Approximate values from a learned model for materials that may not exist.

We ran ML-r2SCAN+rVV10 with HSE06 band edges on R-3m Ti5Al2C3(0001) on Cmcm Ta3N5(110) (remark: this method failed a lab check) and found that its hole barrier height is 2.04 eV.

When Mo(110) on AgGaSe2(101) is calculated with ML-r2SCAN+rVV10 with HSE06 band edges (remark: this method failed a lab check), the hole barrier height is 1.05 eV.